Note: every value here is a machine-learned estimate of the named method's result; none was calculated or measured. Some random noise has been added.

The ML-predicted HSE06 result for the binding energy (energy released when two neutral defects form a neutral pair) of the Ga-on-In substitution with N substituting for P as its nearest neighbour in InP (F-43m) is 0.34 eV.
Going by ML-predicted r2SCAN, the segregation energy (negative when the best interface site is more stable than a site inside the semiconductor) for the TaB/Si(110) heterointerface hosting Mn at an interstitial site (remark: an idealized interface) should be -1.2 eV.
For a system consisting of a single PGaV defect in silicon, the ML-predicted HSE06 vacancy-dopant cluster binding energy (amount by which the neutral cluster lies below all its isolated neutral parts) is 3.3 eV.
We consider Ag(001) in contact with polar orthorhombic hafnia-type HfO2(210) across an interface containing Cr at an areal density of 4.4 nm^-2 (remark: not checked against measurements), for which the ML-predicted r2SCAN interfacial work of separation (both surfaces relaxed, impurity retained by the one that binds it more strongly) is about 0.8 J/m².
The ML-predicted r2SCAN number for the solute segregation energy (energy with the dopant at its preferred interface site less that with it in the semiconductor) of the Mo3Ge/SiGe(110) interface with an extra Fe atom between lattice sites (remark: an idealized interface) is about -2.32 eV.
For an interstitial Au atom at the junction of Be5Au and Si(110) (remark: an idealized interface), the best-site segregation energy expected from ML-predicted r2SCAN is about -2.5 eV.
For the defect-pair binding energy (all species neutral, positive for attraction) for Al occupying one Ge site with interstitial Zn as its nearest neighbour in SiGe (F-43m), the ML-predicted HSE06 value is 1.41 eV.
For a system consisting of a single Pd atom replacing B next to the Sc-on-B substitution in zinc-blende BAs (remark: all defects neutral), the ML-predicted HSE06 defect-pair binding energy is 1.1 eV.
Entry for the vacancy-centred BeP2V cluster in Si: ML-predicted HSE06 total complex binding energy (summed formation energies of the neutral constituents minus that of the neutral cluster) = 4.7 eV.
The ML-predicted HSE06 number for the pair binding energy of an interstitial Hf atom as a nearest neighbour of P at a site normally held by N in cubic BN (remark: all defects neutral) is about 1.12 eV.
In ML-predicted r2SCAN, the impurity-modified work of separation associated with the Pd(111)/ZrO2(-111) (baddeleyite structure) interface after the addition of 0.16 ML of S (remark: not checked against measurements) is 0.7 J/m2.
Using ML-predicted r2SCAN+rVV10, we find that the relaxed work of separation for Ce(111) in contact with α-MoB-type MoB(110) across an interface containing 0.38 ML of O (remark: this method has passed no lab check, and failed one on pairs that react) is 2.6 J/m2.
The ML-predicted HSE06 value of the binding energy (neutral pair relative to its separate neutral parts, positive if bound) for the nearest-neighbour pair of Cu occupying one Mo site and Ba at a site normally held by Mo in monolayer MoSe2 is about 1.3 eV.
With the ML-predicted r2SCAN+rVV10 functional, the work of separation (relaxed, with the impurity staying on whichever surface gives the lower energy) for the Re(0001)/Ta-ended Ta2B(001) (CuAl2 structure) boundary decorated with 5.0 atoms/nm² of S (remark: this method has passed no lab check, and failed one on pairs that react) works out to 2.9 J/m².
The pair binding energy (neutral charge states, negative if unbound) that ML-predicted HSE06 assigns to Be at a site normally held by Al directly beside a single S atom replacing As in AlAs is 2.34 eV.
